Machine-learning estimates, not calculations

* monoclinic cobalt monogermanide (100)/hexagonal niobium diboride (11-20) stack: ML-predicted r2SCAN+rVV10 ideal work of separation (W_sep) 3.38 J/m^2
* orthorhombic bismuth oxysulfide (021)/monoclinic arsenic telluride (001) stack: ML-predicted r2SCAN+rVV10 ideal work of separation (W_sep) 0.43 J/m^2
* cubic ZrRh3(100)/tetragonal NbIr(101) stack: ML-predicted r2SCAN+rVV10 ideal work of separation (W_sep) 4.76 J/m^2
* cubic germanium(100)/tetragonal Ba2OTe(001) stack: ML-predicted r2SCAN+rVV10 ideal work of separation (W_sep) 0.54 J/m^2
* orthorhombic Ti9Se2(010)/trigonal Ge2As2Te5(0001) stack: ML-predicted r2SCAN+rVV10 (remark: this method failed a lab check: work of separation) ideal work of separation (W_sep) 1.29 J/m^2
* Fd-3m Si(110) on P21/c Ca3WO6(010): ML-predicted r2SCAN+rVV10 ideal work of separation (W_sep) 2.01 J/m^2
* cubic strontium selenide (100)/monoclinic Ba2Bi2O5(100) stack: ML-predicted r2SCAN+rVV10 ideal work of separation (W_sep) 0.52 J/m^2
* tetragonal AlGaAs2(001) [zincblende (100)]/tetragonal SrZnF4(001) stack: ML-predicted r2SCAN+rVV10 ideal work of separation (W_sep) 0.93 J/m^2